Output of a DFT surrogate (not first-principles results):

Formula & Symmetry & System & Functional & Remark & Result \\
\hline
RbHg2O2 & C2/m & - & ML-r2SCAN & - & shear modulus 10.7 GPa \\
tetragonal Ga$_{2}$BaTe$_{4}$ & I422 & - & ML-r²SCAN+rVV10 & - & electron effective mass 0.245 m_e \\
hexagonal W$_{6}$CoTaHf$_{10}$ & P6$_{3}$/mmc & - & ML-r2SCAN & - & shear modulus 59 GPa \\
triclinic YNa$_{5}$O$_{4}$ & P1 & - & ML-r²SCAN+U & - & bulk modulus 56 GPa \\
hexagonal Mg$_{3}$Ca$_{7}$ & P6$_{3}$mc & - & ML-r2SCAN & - & plasma frequency 2.53 eV \\
orthorhombic Mn$_{2}$N & Pbcn & - & ML-HSE06 & - & estimated band gap 0.00 eV \\
amorphous SiO$_{2}$/HfO$_{2}$ interface modified by an oxide layer of 75 at.% Ba and 25 at.% In on a cation basis & - & - & ML-r2SCAN & a learned potential made the glass; this method failed a lab check; the HfO2 is largely crystalline & threshold shift -1.149 V \\
triclinic CdZn$_{6}$BeSe$_{8}$ & P-1 & - & ML-r²SCAN+rVV10 & - & hole mass 0.79 m_e \\
tetragonal AgYSr(101) surface & I4mm & - & ML-RPBE & - & work function 2.70 eV \\
orthorhombic YLa$_{5}$B$_{6}$O$_{18}$ & Fddd & - & ML-r2SCAN & - & electronic permittivity by r2SCAN 3.60 \\
film of γ-Mg$_{2}$GeO$_{4}$ (110) on grossite CaAl$_{4}$O$_{7}$ (100) & - & - & ML-r²SCAN+rVV10 & this method failed a lab check & work of separation 1.88 J/m² \\
triclinic Bi$_{2}$P$_{3}$H$_{35}$Cl$_{5}$F$_{15}$ & P-1 & - & ML-r²SCAN+rVV10 & - & hole mass 5.1 m_e \\
cubic In$_{3}$Ba & Pm-3m & - & ML-r2SCAN & - & formation energy -0.39 eV/atom \\
rhombohedral ZnCaTeS & R3m & Ca interstitial (Ca$_{i}$), growth conditions most conducive to defect formation & ML-r²SCAN+rVV10 with HSE06 band edges & further charges may be stable & formation energy with Fermi level in mid gap 2.08 eV \\
La6CoRh2Au & R3 & - & ML-r2SCAN & - & formation energy -0.46 eV/atom \\
AlSeF & R-3m & - & ML-r2SCAN & - & bulk modulus 27.4 GPa \\